At the ML-r²SCAN level, gallium-nickel-boron amorphous alloy (89 at.% Ga, 4 at.% Ni and 7 at.% B) (remark: a learned potential made the glass) shows a mean coordination of 7.4.

According to ML-r²SCAN, amorphous phosphorus-nitrogen (28 at.% P and 72 at.% N) (remark: a learned potential made the glass) has a mean coordination of 4.2.